Calculated results with some random noise added

At the approximate HSE06 level, the 1NN complex of one Ta atom in place of a host Hf atom with substitutional Sr on the Hf site in polar orthorhombic HfO2 shows a binding energy (positive if they attract) (Sr_Hf(-2) + Ta_Hf(0) → Sr_Hf–Ta_Hf(-2)) of 0.23 eV.
At the approximate HSE06 level, Sc_Ga with a neighbouring V_Ga, q = -3 in GaAs (F-43m) (zinc-blende) shows a migration barrier (in all three dimensions) of 1.71 eV.
According to approximate HSE06, a complex of a single Si atom replacing Al and Si occupying one Al site at nearest-neighbour separation in corundum (Al2O3) has a binding energy when E_F lies at mid-gap of -0.14 eV.
At the approximate HSE06 level, a complex of the O_i defect and an interstitial O atom at nearest-neighbour separation in bixbyite Y2O3 shows an energy of the 0/-2 transition above the valence band top of 1.93 eV.